Predictions of a model fitted to DFT for real and hypothetical materials (not first-principles results).

We ran ML-r2SCAN+U+rVV10 on Li₄Fe₂CoF₁₅ (space group Pmc2₁, no. 26) and found that its electron effective mass is 11.5 m₀. When AgInO(AsO₄) (space group P31m, no. 157) is calculated with ML-r2SCAN+rVV10, the hole effective mass is 3.8 m₀. When RbAg₂SbSe₄ (space group P3₂21, no. 154) is calculated with ML-DFT (r2SCAN), the r2SCAN electronic dielectric constant is 7.45. When the β-(In₀.₂₅Ga₀.₇₅)₂O₃/β-(Al₀.₁₂₅Ga₀.₈₇₅)₂O₃ heterojunction, coherently strained to (001)-oriented β-Al₀.₇₅Ga₁.₂₅O₃ is calculated with an ML model of a dielectric-dependent hybrid + SOC (remark: this method failed a lab check), the conduction-band offset (β-Al₀.₂₅Ga₁.₇₅O₃ minus β-In₀.₅Ga₁.₅O₃) is 0.62 eV. When orthorhombic RuSb₂(010) deposited on double perovskite Ca₃WO₆(001), coincidence cell 4 is calculated with ML-r2SCAN+rVV10 with HSE06 band edges, the valence-band offset (RuSb₂ minus Ca₃WO₆) is 3.15 eV. When the (101̄) surface of Sr₂CaSnSe₄ (space group P2/m, no. 10) is calculated with ML-r2SCAN+rVV10, the ionization potential (IP) is 4.22 eV. We ran ML-DFT (r2SCAN) on the (101̄2) surface of Mn₂SbPo (space group P6̄m2, no. 187) and found that its electron work function is 4.26 eV. We ran ML-DFT (r2SCAN) on the (11-23) surface of HfVZn9Rh3 (space group R-3m) and found that its γ_surf is 1.59 J/m^2.